Estimated by a model fitted to DFT

Within estimated r2SCAN+rVV10, R3c BiAlO3(11-20) on C2221 Y3TaO7(100) is found to have an ideal work of separation (W_sep) of 1.63 J/m^2. P63/mmc Ti2GaC(0001) on Pm-3m NiAl(111) was studied in estimated r2SCAN+rVV10, where its ideal work of separation (W_sep) equals 4.39 J/m^2. Within estimated r2SCAN+rVV10, Pm-3m ScAl3(100) on Pm-3n Nb3Sn(100) is found to have an ideal work of separation (W_sep) of 3.63 J/m^2. Nb(110)/WB(110) was studied in estimated r2SCAN+rVV10 (remark: this method has passed no lab check, and failed one on pairs that react), where its separation work equals 4.85 J/m^2. W(100) (Im-3m) deposited on Pt₅Se₄(001) (P2₁/c) was studied in estimated r2SCAN+rVV10, where its ideal work of separation (W_sep) equals 3.16 J/m^2. Within estimated r2SCAN+rVV10, Fm-3m Cs2PtCl6(110) on P4/nmm LaOF(101) is found to have an ideal work of separation (W_sep) of 0.29 J/m^2. Pt₂Si₃(10-10) (P6₃/mmc) deposited on ZrRh₃(100) (Pm-3m) was studied in estimated r2SCAN+rVV10, where its ideal work of separation (W_sep) equals 4.3 J/m^2. Within estimated r2SCAN+rVV10, KI(100) (Fm-3m) deposited on Sb₂S₃(100) (Pnma) is found to have an ideal work of separation (W_sep) of 0.21 J/m^2. Within estimated r2SCAN+rVV10, Tl(0001)/N-terminated Ti₃AlN(001) (remark: this method has passed no lab check, and failed one on pairs that react) is found to have a separation work of 1.23 J/m^2. Within estimated r2SCAN+rVV10, FeCo(110) (Pm-3m) deposited on Pd(111) (Fm-3m) is found to have an ideal work of separation (W_sep) of 4.16 J/m^2. Within estimated r2SCAN+rVV10, SiTe₂(10-10) (P-3m1) deposited on LiGa(111) (Fd-3m) is found to have an ideal work of separation (W_sep) of 1.39 J/m^2. Cr(110) on RuB2(210) (ruthenium diboride structure) was studied in estimated r2SCAN+rVV10 (remark: this method has passed no lab check, and failed one on pairs that react), where its separation work equals 3.95 J/m^2. NbPd₃(001) (I4/mmm) deposited on Ni₃Sn₄(001) (C2/m) was studied in estimated r2SCAN+rVV10, where its ideal work of separation (W_sep) equals 3.34 J/m^2. ScPt(110) (Pm-3m) deposited on NbAu₂(10-11) (P6/mmm) was studied in estimated r2SCAN+rVV10, where its ideal work of separation (W_sep) equals 3.08 J/m^2. Pt(111) (Fm-3m) deposited on MnBi(10-10) (P6₃/mmc) was studied in estimated r2SCAN+rVV10, where its ideal work of separation (W_sep) equals 2.99 J/m^2. Within estimated r2SCAN+rVV10, Pmmn Ag3Sn(100) on Pm-3n Mo3Ge(111) is found to have an ideal work of separation (W_sep) of 2.85 J/m^2. P-3m1 Pd3P2S8(0001) on Fm-3m SrF2(111) was studied in estimated r2SCAN+rVV10, where its ideal work of separation (W_sep) equals 0.11 J/m^2. Fm-3m Ir2P(100) on P-3m1 ZrSe2(0001) was studied in estimated r2SCAN+rVV10 (remark: this method failed a lab check: work of separation), where its ideal work of separation (W_sep) equals 1.63 J/m^2. MoS₂(0001) (P6₃/mmc) deposited on Mg₂PN₃(100) (Cmc2₁) was studied in estimated r2SCAN+rVV10, where its ideal work of separation (W_sep) equals 0.46 J/m^2. TaTe₄(100) (P4/mcc) deposited on Zr₂Si(001) (I4/mcm) was studied in estimated r2SCAN+rVV10, where its ideal work of separation (W_sep) equals 2.93 J/m^2. Mo₃B₂(110) (P4/mbm) deposited on MgI₂(0001) (P-3m1) was studied in estimated r2SCAN+rVV10 (remark: this method failed a lab check: work of separation), where its ideal work of separation (W_sep) equals 0.37 J/m^2. NbRuSb(110) (F-43m) deposited on SrTe(100) (Fm-3m) was studied in estimated r2SCAN+rVV10, where its ideal work of separation (W_sep) equals 0.93 J/m^2. Within estimated r2SCAN+rVV10, Zr₅Al₃C(10-10) (P6₃/mcm) deposited on Co₂AlSi₂(11-20) (P-3m1) is found to have an ideal work of separation (W_sep) of 3.49 J/m^2. P-62m CaP(10-10) on Pnma SrTa2O6(100) was studied in estimated r2SCAN+rVV10, where its ideal work of separation (W_sep) equals 1.4 J/m^2.